Q: What does ML-r2SCAN+U give for the (01-12) Cr1 Ga1 O3 surface (R-3c)?
A: The surface energy per unit area is 1.7 J m⁻².

Task: estimate the ML-r2SCAN result for the (001) H1 Mg1 Zr1 surface (Pmma).
Answer: surface energy per unit area 1.1 J m⁻²

Q: What does ML-r2SCAN give for the (011) As4 Ce1 K1 Sr1 Zn3 surface (Fddd)?
A: The surface energy per unit area is 0.5 J m⁻².

Q: What does ML-r2SCAN give for the (113) Sc2 W1 surface (Pnma)?
A: The surface energy per unit area is 1.7 J m⁻².